crystal & method & remark & result \\
\hline
InAs$_{1-x}$P$_{x}$ (x = 0.5625)–In$_{0.4375}$Al$_{0.5}$Ga$_{0.0625}$P heterointerface (substrate: InP(001)) & ML-HSE06 + SOC & this method failed a lab check & valence band offset (InAs$_{0.4375}$P$_{0.5625}$ relative to In$_{0.4375}$Al$_{0.5}$Ga$_{0.0625}$P) 0.34 eV \\
In$_{x}$Ga$_{1-x}$As (x = 0.3125)–In$_{0.5}$Ga$_{0.5}$As$_{0.5625}$P$_{0.4375}$ heterointerface (substrate: ZnSe$_{0.75}$Te$_{0.25}$(110)) & ML-HSE06 + SOC & this method failed a lab check & valence band offset (In$_{0.3125}$Ga$_{0.6875}$As relative to In$_{0.5}$Ga$_{0.5}$As$_{0.5625}$P$_{0.4375}$) 0.20 eV \\
In$_{0.25}$Ga$_{0.75}$As$_{0.75}$Sb$_{0.25}$–GaAs$_{1-x}$Sb$_{x}$ (x = 0.75) heterointerface (substrate: InP(001)) & ML-HSE06 + SOC & this method failed a lab check & valence band offset (In$_{0.25}$Ga$_{0.75}$As$_{0.75}$Sb$_{0.25}$ relative to GaAs$_{0.25}$Sb$_{0.75}$) -0.36 eV \\
In$_{0.25}$Ga$_{0.75}$As$_{0.0625}$Sb$_{0.9375}$–In$_{0.875}$Al$_{0.125}$P$_{0.6875}$Sb$_{0.3125}$ heterointerface (substrate: InP(001)) & ML-HSE06 + SOC & this method failed a lab check & valence band offset (In$_{0.25}$Ga$_{0.75}$As$_{0.0625}$Sb$_{0.9375}$ relative to In$_{0.875}$Al$_{0.125}$P$_{0.6875}$Sb$_{0.3125}$) 0.70 eV \\
In$_{x}$Al$_{1-x}$As (x = 0.75)–In$_{x}$Al$_{1-x}$As (x = 0.25) heterointerface (substrate: In$_{0.875}$Al$_{0.125}$As(001)) & ML-HSE06 + SOC & this method failed a lab check & valence band offset (In$_{0.75}$Al$_{0.25}$As relative to In$_{0.25}$Al$_{0.75}$As) 0.07 eV \\
Al$_{0.125}$Ga$_{0.875}$As$_{0.875}$P$_{0.125}$–InAs heterointerface (substrate: In$_{0.5625}$Al$_{0.4375}$P(001)) & ML-HSE06 + SOC & this method failed a lab check & valence band offset (Al$_{0.125}$Ga$_{0.875}$As$_{0.875}$P$_{0.125}$ relative to InAs) -0.37 eV \\
In$_{0.25}$Ga$_{0.75}$As$_{0.3125}$Sb$_{0.6875}$–Al$_{x}$Ga$_{1-x}$Sb (x = 0.0625) heterointerface (substrate: InAs(001)) & ML-HSE06 + SOC & this method failed a lab check & valence band offset (In$_{0.25}$Ga$_{0.75}$As$_{0.3125}$Sb$_{0.6875}$ relative to Al$_{0.0625}$Ga$_{0.9375}$Sb) -0.09 eV \\
In$_{x}$Ga$_{1-x}$As (x = 0.625)–Zn$_{0.25}$Mg$_{0.75}$Se$_{0.75}$Te$_{0.25}$ heterointerface (substrate: InP(001)) & ML-HSE06 + SOC & this method failed a lab check & valence band offset (In$_{0.625}$Ga$_{0.375}$As relative to Zn$_{0.25}$Mg$_{0.75}$Se$_{0.75}$Te$_{0.25}$) 1.01 eV \\
In$_{x}$Ga$_{1-x}$As (x = 0.5)–AlAs$_{1-x}$Sb$_{x}$ (x = 0.5) heterointerface (substrate: GaAs$_{0.25}$Sb$_{0.75}$(001)) & ML-HSE06 + SOC & this method failed a lab check & valence band offset (In$_{0.5}$Ga$_{0.5}$As relative to AlAs$_{0.5}$Sb$_{0.5}$) 0.13 eV \\
In$_{x}$Ga$_{1-x}$As (x = 0.6875)–AlAs$_{1-x}$Sb$_{x}$ (x = 0.5) heterointerface (substrate: In$_{0.375}$Al$_{0.625}$As(001)) & ML-HSE06 + SOC & this method failed a lab check & valence band offset (In$_{0.6875}$Ga$_{0.3125}$As relative to AlAs$_{0.5}$Sb$_{0.5}$) 0.06 eV \\
Cd$_{x}$Mg$_{1-x}$Se (x = 0.75)–Hg$_{x}$Mg$_{1-x}$S (x = 0.5625) heterointerface (substrate: In$_{0.25}$Ga$_{0.75}$As(110)) & ML-HSE06 + SOC & this method failed a lab check & valence band offset (Cd$_{0.75}$Mg$_{0.25}$Se relative to Hg$_{0.5625}$Mg$_{0.4375}$S) 0.46 eV \\
Si/Si0.96875Ge0.03125 on Si0.5Ge0.5(001) & ML-HSE06 + SOC & this method failed a lab check & valence band offset (Si relative to Si$_{0.96875}$Ge$_{0.03125}$) -0.02 eV \\
Ga0.1875Al0.8125As/In0.3125Al0.6875Sb on GaAs(001) & ML-HSE06 + SOC & this method failed a lab check & valence band offset (Ga$_{0.1875}$Al$_{0.8125}$As relative to In$_{0.3125}$Al$_{0.6875}$Sb) -1.42 eV \\
Si$_{1-x}$Ge$_{x}$ (x = 0.96875)–Al$_{0.4375}$Ga$_{0.5625}$As$_{0.75}$Sb$_{0.25}$ heterointerface (substrate: GaAs(001)) & ML-HSE06 + SOC & this method failed a lab check & valence band offset (Si$_{0.03125}$Ge$_{0.96875}$ relative to Al$_{0.4375}$Ga$_{0.5625}$As$_{0.75}$Sb$_{0.25}$) 0.42 eV \\
In$_{0.1875}$Ga$_{0.8125}$As$_{0.3125}$Sb$_{0.6875}$–In$_{0.6875}$Al$_{0.3125}$P$_{0.5}$Sb$_{0.5}$ heterointerface (substrate: InP(001)) & ML-HSE06 + SOC & this method failed a lab check & valence band offset (In$_{0.1875}$Ga$_{0.8125}$As$_{0.3125}$Sb$_{0.6875}$ relative to In$_{0.6875}$Al$_{0.3125}$P$_{0.5}$Sb$_{0.5}$) 0.39 eV \\
In0.5Ga0.5As0.8125P0.1875/In0.3125Ga0.6875As on GaAs(001) & ML-HSE06 + SOC & this method failed a lab check & valence band offset (In$_{0.5}$Ga$_{0.5}$As$_{0.8125}$P$_{0.1875}$ relative to In$_{0.3125}$Ga$_{0.6875}$As) -0.05 eV \\